Machine-learning estimates, not calculations

Within estimated HSE06, Si-site La with an adjacent Si vacancy, q = +3 in SiC (F-43m) (3C) is found to have a migration energy of 6.32 eV.
Within ML-predicted HSE06, a nearest-neighbor pair of a C_i interstitial and selenium on the oxygen site in β-Ga2O3 (remark: shallow levels aren't counted) is found to have a +2/+1 level, VBM-referenced of 2.42 eV.